These calculated values have been blurred a little, so none is exact.

Note on Auᵢ migration in zircon-type ZrSiO₄ (I4₁/amd, no. 141, q = -1): migration barrier (along [0 0 1]) with approximate HSE06 hybrid DFT is 0.48 eV.
For the Hᵢ-V_O complex in A-lanthanum sesquioxide (remark: the atom fills the vacancy), approximate HSE06 hybrid DFT gives the metastable transition level below conduction band (+2/+1) as 4.17 eV.
With approximate r2SCAN meta-GGA, the migration barrier (along [0 0 1]) for Pdᵢ migration in orthorhombic disilicon dinitride oxide (Cmc2₁, no. 36, q = 0) is 0.17 eV.
The valence offset (film less substrate) that approximate r²SCAN+rVV10 with HSE06 band edges assigns to a rhombohedral AgInO₂(011̄2)/tetragonal Ga₂Te₅(101) stack is -0.9 eV.
Based on approximate r²SCAN+rVV10 with HSE06 band edges, the hole barrier from the lower sheet into the upper for 1L-GaSe/1L-BiTeBr (remark: this method failed a lab check: barrier for holes) is estimated at about -0.69 eV.
The approximate HSE06+SOC result for the segregation energy from the bulk of the S-on-Ge defect in atomic layer 5 (site 8, next to 1 Ge and 3 Si atoms) of the Si₀.₅Ge₀.₅/amorphous Ti₀.₅₀(Si,Ge)0.50 junction, wide sample 3 is -0.89 eV.
Modelling the Ge_Ga-C_O complex in beta-gallium sesquioxide with approximate HSE06 hybrid DFT, one finds that the binding energy (positive if they attract) (between neutral defects) is about 2.17 eV.
For the Ca_Al-C_O complex in alpha-aluminum(III) oxide (R3̄c, no. 167), we find the approximate HSE06 hybrid DFT binding energy (positive if they attract) (between neutral defects) to be about 2.7 eV.
The approximate HSE06 hybrid DFT metastable transition level above valence band (-3/-4) for Sc on Hf's site next to Ta on Hf's site in HfZrO4 (Pc, an ordered alloy) (remark: some electrons of Sc_Hf–Ta_Hf(-4) may be the host's own) is about 5.55 eV.
The approximate r2SCAN meta-GGA number for the transition level above valence band (-1/-2) of the Hf_Y-Hf_Y complex in bixbyite yttrium sesquioxide (remark: at or just beyond a band edge in HSE06) is about 5.5 eV.
We report the approximate r2SCAN meta-GGA segregation energy (from the interior of Ge) for N in place of Ge or Si at the interface of Ge on Si0.25Ge0.75(001) (0.79×10¹⁴ per cm²) (remark: another sort of site lies lower; the alloy is an ordered stand-in) as -0.2 eV.
The approximate r2SCAN meta-GGA data give the segregation energy (from the interior of Ge) for the sodium interstitial defect at the interface formed by GaAs on the (001) face of germanium (sheet concentration of 1.55×10¹⁴ atoms/cm²) as about -0.1 eV.
The approximate HSE06+SOC prediction for the electron barrier from the first layer into the second of a GaAs/Al₀.₀₆₂₅Ga₀.₉₃₇₅As₀.₇₅Sb₀.₂₅ heterostructure, (110) orientation, at the in-plane lattice constant of GaAs is 0.08 eV.
The approximate r2SCAN meta-GGA result for the top of the highest hop in which the guest moves of migration of the As_Ge–V_Ge pair in diamond-cubic germanium (Fd3̄m, no. 227, q = -2, unpaired electrons: 1) (remark: At the lowest form or the saddle a carrier is only weakly bound, and spreads over much of the supercell; The program warned of excitonic_instability at the lowest form or on the highest hop, so an electronic state may not be the lowest) is about 0.2 eV.
The work of separation for a rhombohedral perovskite LaCuO₃(101̄4)/rhombohedral Sb₂Te₃(0001) stack (remark: this method failed a lab check: work of separation), according to approximate r²SCAN+rVV10, is about 0.33 J/m².
